Neural-network predictions for possibly hypothetical materials (not first-principles results)

ML-r2SCAN run on B4 Fe2 Ga1 [Immm, #71] finished: absolute spin polarisation at the Fermi level = 0.3 %
ML-r2SCAN run on Fe1 O6 Rb2 Rh1 [Fm-3m, #225] finished: intensity reflection coefficient at 550 nm = 35.6 %